{"compound": "As2Ba4Te", "space_group": "Cc", "system": "point defect V_As, in the growth that favours it most", "method": "ML-r2SCAN+rVV10 with HSE06 band edges", "remark": "further charges may be stable", "E_form (E_F at midgap) [eV]": 0.2}
{"compound": "CdMg2Te3", "space_group": "Cmc2_1", "system": "point defect Mg_Te, in the growth that favours it most", "method": "ML-r2SCAN with HSE06 band edges", "remark": "further charges may be stable", "E_form (E_F at midgap) [eV]": 3.0}
{"compound": "AlMgNa3O12Sc4Sn", "space_group": "P-1", "system": "point defect Li_i", "method": "an ML model of the study of a defect (r2SCAN, against HSE06's band edges)", "remark": "further charges may be stable", "formation energy of the defect with the Fermi level at mid-gap, under growth conditions that favour it [eV]": 0.6}
{"compound": "FNSi", "space_group": "Pca2_1", "system": "point defect Na_i", "method": "an ML model of the study of a defect (r2SCAN+rVV10, against HSE06's band edges, with one trapped carrier's self-interaction removed)", "remark": "further charges may be stable", "formation energy of the defect with the Fermi level at mid-gap, under growth conditions that favour it [eV]": 1.2}
{"compound": "double perovskite MoO6Sr2Zn", "space_group": "I4/m", "system": "point defect Tb_Sr, in the growth that favours it most", "method": "ML-r2SCAN with HSE06 band edges", "remark": "further charges may be stable", "E_form (E_F at midgap) [eV]": -0.2}
{"compound": "gallium telluride (GaTe)", "space_group": "P6_3/mmc", "system": "point defect Sb_Te, in the growth that favours it most", "method": "ML-r2SCAN+rVV10 with HSE06 band edges", "remark": "further charges may be stable", "E_form (E_F at midgap) [eV]": 0.3}
{"compound": "Ba2S4Ti", "space_group": "Pnma", "system": "point defect F_S, in the growth that favours it most", "method": "ML-r2SCAN+rVV10 with HSE06 band edges", "remark": "further charges may be stable", "E_form (E_F at midgap) [eV]": 0.6}
{"compound": "stannite-type CZTS", "system": "point defect Ga_Zn, in the growth that favours it most", "method": "ML-r2SCAN with HSE06 band edges", "remark": "further charges may be stable", "E_form (E_F at midgap) [eV]": 0.3}
{"compound": "Ca4O19Ta6", "space_group": "I23", "system": "point defect Hf_Ta", "method": "an ML model of the study of a defect (r2SCAN, against HSE06's band edges)", "remark": "further charges may be stable", "formation energy of the defect with the Fermi level at mid-gap, under growth conditions that favour it [eV]": 0.3}
{"compound": "radium carbonate (RaCO3)", "space_group": "Pnma", "system": "point defect Li_Ra, in the growth that favours it most", "method": "ML-r2SCAN with HSE06 band edges", "remark": "further charges may be stable", "E_form (E_F at midgap) [eV]": 0.4}
{"compound": "KRbSb2Sn2", "space_group": "P3m1", "system": "point defect Te_Sb, in the growth that favours it most", "method": "ML-r2SCAN with HSE06 band edges", "remark": "further charges may be stable", "E_form (E_F at midgap) [eV]": 1.2}
{"compound": "Cd4SeS3", "space_group": "Pmn21", "system": "F on S's site", "method": "an ML model of the study of a defect (r2SCAN+rVV10, against HSE06's band edges, with one trapped carrier's self-interaction removed)", "remark": "further charges may be stable", "formation energy of the defect with the Fermi level at mid-gap, under growth conditions that favour it [eV]": 0.5}
{"compound": "Al4Sb2Te3", "space_group": "Imm2", "system": "point defect H_i", "method": "an ML model of the study of a defect (r2SCAN+rVV10, against HSE06's band edges)", "remark": "further charges may be stable", "formation energy of the defect with the Fermi level at mid-gap, under growth conditions that favour it [eV]": 1.2}
{"compound": "Li2(OH)I", "space_group": "Pnma", "system": "Cl on O's site, in the growth that favours it most", "method": "ML-r2SCAN with HSE06 band edges", "remark": "further charges may be stable", "E_form (E_F at midgap) [eV]": 2.9}
{"compound": "AgIn2PSe2", "space_group": "I-4m2", "system": "interstitial H, in the growth that favours it most", "method": "ML-r2SCAN+rVV10 with HSE06 band edges", "remark": "further charges may be stable", "E_form (E_F at midgap) [eV]": 1.1}
{"compound": "SiO2", "space_group": "P3221", "system": "interstitial Ge", "method": "an ML model of the study of a defect (r2SCAN, against HSE06's band edges)", "remark": "further charges may be stable", "formation energy of the defect with the Fermi level at mid-gap, under growth conditions that favour it [eV]": 4.5}
{"compound": "germanium carbide (GeC)", "space_group": "P6_3mc", "system": "point defect Al_Ge", "method": "an ML model of the study of a defect (r2SCAN, against HSE06's band edges)", "remark": "further charges may be stable", "formation energy of the defect with the Fermi level at mid-gap, under growth conditions that favour it [eV]": 0.2}
{"compound": "magnesium arsenide (Mg3As2)", "space_group": "P-3m1", "system": "point defect Ge_As, in the growth that favours it most", "method": "ML-r2SCAN with HSE06 band edges", "remark": "further charges may be stable", "E_form (E_F at midgap) [eV]": 0.5}
{"compound": "Ge2Te8Zr3", "space_group": "C2/m", "system": "point defect Te_Ge, in the growth that favours it most", "method": "ML-r2SCAN+rVV10 with HSE06 band edges", "remark": "further charges may be stable", "E_form (E_F at midgap) [eV]": 1.1}
{"compound": "Lu3Y13O24", "space_group": "P1", "system": "Cs on Y's site, in the growth that favours it most", "method": "ML-r2SCAN with HSE06 band edges", "remark": "further charges may be stable", "E_form (E_F at midgap) [eV]": 2.2}
{"compound": "Cd2Se3Zn", "space_group": "Cmc2_1", "system": "point defect Cd_i, in the growth that favours it most", "method": "ML-r2SCAN+rVV10 with HSE06 band edges", "remark": "further charges may be stable", "E_form (E_F at midgap) [eV]": 1.1}
{"compound": "ZnS", "space_group": "P6422", "system": "interstitial H", "method": "an ML model of the study of a defect (r2SCAN+rVV10, against HSE06's band edges)", "remark": "further charges may be stable", "formation energy of the defect with the Fermi level at mid-gap, under growth conditions that favour it [eV]": 1.9}
{"compound": "As2Be", "space_group": "C2/c", "system": "point defect Ni_As, in the growth that favours it most", "method": "ML-r2SCAN with HSE06 band edges", "remark": "further charges may be stable", "E_form (E_F at midgap) [eV]": 2.3}
{"compound": "Be2TeSe", "space_group": "I-42d", "system": "Li on Be's site, in the growth that favours it most", "method": "ML-r2SCAN with HSE06 band edges", "remark": "further charges may be stable", "E_form (E_F at midgap) [eV]": 0.3}